Estimated by a model fitted to DFT

Q: What does surrogate r2SCAN+rVV10 give for P-3m1 Sb2Te(0001) on C2/m As2Te3(001) (remark: this method failed a lab check: work of separation)?
A: The interface separation energy is 0.32 J/m2.

Task: estimate the surrogate r2SCAN+rVV10 result for Pm-3m CoAl(100) covered by Fm-3m Cu(110).
Answer: interface separation energy 4.5 J/m2

Task: estimate the surrogate r2SCAN+rVV10 result for I23 Bi12SiO20(110) covered by P63/mmc Re(10-11) (remark: this method failed a lab check: work of separation).
Answer: interface separation energy 2.06 J/m2

Task: estimate the surrogate r2SCAN+rVV10 result for Fm-3m TiN(100) on F-43m GaP(100) (remark: this method failed a lab check: work of separation).
Answer: interface separation energy 0.94 J/m2

Q: What does surrogate r2SCAN+rVV10 give for Cmcm NiB(111) covered by Pm-3m NbIr3(100)?
A: The interface separation energy is 4.96 J/m2.

Q: What does surrogate r2SCAN+rVV10 give for Imm2 Cu2GeTe3(010) on I4/mcm Mo5Ge3(110)?
A: The interface separation energy is 2.15 J/m2.

Task: estimate the surrogate r2SCAN+rVV10 result for P63/mmc NbSe2(0001) covered by Fd-3m LuRh2(111).
Answer: interface separation energy 2.41 J/m2

Task: estimate the surrogate r2SCAN+rVV10 result for R-3 YI3(0001) covered by Fm-3m InTe(111) (remark: this method failed a lab check: work of separation).
Answer: interface separation energy 0.24 J/m2